Rough figures, taken from calculations and perturbed at random.

Approximate HSE06 segregation energy (from the interior of AlAs) for silicon substituted for aluminum or gallium at the interface between AlAs and the GaAs(001) substrate (1.56·10¹⁴ at./cm²): 0.03 eV.
The segregation energy (from the interior of GaAs) for interstitial H at the Al<sub>0.25</sub>Ga<sub>0.75</sub>As/GaAs(001) interface (0.78·10¹⁴ at./cm²), according to approximate r2SCAN, is about -0.01 eV.
With the approximate HSE06 functional, the segregation energy (from the interior of Si0.5Ge0.5) for Si<sub>0.5</sub>Ge<sub>0.5</sub> on (111) Si with Al substitution for either Ge or Si at the interface (1.95·10¹⁴ at./cm²) (remark: the alloy is an ordered stand-in) works out to about 0.01 eV.
As for S substituting for Ge or Si at the Si/Si<sub>0.75</sub>Ge<sub>0.25</sub>(001) interface (0.83·10¹⁴ at./cm²) (remark: the alloy is an ordered stand-in), the segregation energy (from the interior of Si0.75Ge0.25) with approximate r2SCAN comes out at 0.04 eV.
For the F interstitial at the interface between Ge and the Si(001) substrate (0.84·10¹⁴ at./cm²), the segregation energy (from the interior of Ge) expected from approximate r2SCAN is -0.06 eV.
At the approximate HSE06 level, the segregation energy (from the interior of Al0.25Ga0.75As) for Cl as an interstitial at the interface of Al0.25Ga0.75As on GaAs(001) (1.56×10¹⁴ per cm²) is -0.13 eV.
If approximate r2SCAN is used for the Ge/Si<sub>0.25</sub>Ge<sub>0.75</sub>(001) heterojunction with an interfacial Ge or Si atom replaced by Ga (0.79·10¹⁴ at./cm²) (remark: the alloy is an ordered stand-in), the resulting segregation energy (from the interior of Si0.25Ge0.75) is about -0.10 eV.
For interstitial O at the Si/Si<sub>0.75</sub>Ge<sub>0.25</sub>(001) interface (1.66·10¹⁴ at./cm²) (remark: the alloy is an ordered stand-in; a nearly equal site gives another shift), approximate r2SCAN gives the segregation energy (from the interior of Si) as about -0.1 eV.
We consider Ge in place of Al, Ga or In at the interface of In0.5Al0.5As on In0.5Ga0.5As(001) (1.44×10¹⁴ per cm²), for which the approximate HSE06 segregation energy (from the interior of In0.5Ga0.5As) is 0.06 eV.
The value we adopt for the approximate HSE06 segregation energy (from the interior of Si) of Sn replacing Ge or Si at the interface between Ge and the Si(111) substrate (1.95·10¹⁴ at./cm²) is -0.11 eV.
Evaluating the segregation energy (from the interior of In0.5Ga0.5P) for beryllium substituted for gallium or indium at the interface between In<sub>0.5</sub>Ga<sub>0.5</sub>P and the GaAs(001) substrate (1.56·10¹⁴ at./cm²) with approximate HSE06 gives -0.30 eV.
The predicted segregation energy (from the interior of Ge) for substitutional Mg on Ge or Si sites at the Si<sub>0.5</sub>Ge<sub>0.5</sub>/Ge(001) interface (1.55·10¹⁴ at./cm²) (remark: the alloy is an ordered stand-in), using approximate HSE06, is -0.02 eV.
In approximate r2SCAN, the segregation energy (from the interior of In0.5Ga0.5P) associated with tellurium substituted for arsenic or phosphorus at the interface between In<sub>0.5</sub>Ga<sub>0.5</sub>P and the GaAs(001) substrate (0.78·10¹⁴ at./cm²) is about 0.0 eV.
The approximate r2SCAN prediction for the segregation energy (from the interior of Ge) of interstitial Br at the Si<sub>0.5</sub>Ge<sub>0.5</sub>/Ge(001) interface (1.55·10¹⁴ at./cm²) (remark: the alloy is an ordered stand-in) is about -0.10 eV.
The predicted segregation energy (from the interior of Si) for C substituting for Ge or Si at the Si/Si<sub>0.75</sub>Ge<sub>0.25</sub>(001) interface (1.66·10¹⁴ at./cm²) (remark: the alloy is an ordered stand-in), using approximate r2SCAN, is about -0.03 eV.
We consider P incorporated on the Sb sublattice at the InAs-on-GaSb(001) interface (0.66·10¹⁴ at./cm²), for which the approximate r2SCAN segregation energy (from the interior of GaSb) is about -0.11 eV.
